Cu2Ga2SeS3 (C2, no. 5) was studied in ML-HSE06, where its electronic dielectric constant equals 6.72.